Properties predicted by machine learning for possibly hypothetical materials (not simulated directly):

## K2Gd3Mg9Pb12O31 in P-62m
ML-DFT-HSE06 results
predicted band gap: 0.0 eV

## P2NiRhO4 in P1
ML-DFT-HSE06 results
predicted band gap: 0.1 eV

## RaZnOTe in P6_3mc
ML-DFT-HSE06 results
predicted band gap: 2.7 eV

## Cs7SbSe2 in Cmc2_1
ML-DFT-HSE06 results
predicted band gap: 1.0 eV

## Sr(SH)Br in P63mc
ML-DFT-HSE06 results
predicted band gap: 5.2 eV

## Ag3PdF7 in Cm
ML-DFT-HSE06 results
predicted band gap: 1.7 eV

## LiTe2Br in P2_1/c
ML-DFT-HSE06 results
predicted band gap: 1.3 eV

## Lu3Be4Hg2Bi3Se15 in R3m
ML-DFT-HSE06 results
predicted band gap: 1.5 eV

## TaBO3 in R-3c
ML-DFT-HSE06 results
predicted band gap: 0.9 eV

## Ca3Si3O2F10 in C2/m
ML-DFT-HSE06 results
predicted band gap: 4.9 eV

## SrZr3N4 in I4/mmm
ML-DFT-HSE06 results
predicted band gap: 0.0 eV

## MnSc4Cr5ReO28 in Cm
ML-DFT-HSE06 results
predicted band gap: 2.6 eV